Predictions of a model fitted to DFT (not simulated directly)

Compound & Space group & Functional & Result \\
\hline
BaNiF5 & Pbcm, no. 57 & ML-r²SCAN & density-of-states mass of conduction electrons 11.7 m_0 \\
Ti4Ru3Sn2 & C2/m, no. 12 & ML-r²SCAN & max. plasma freq. 2.06 eV \\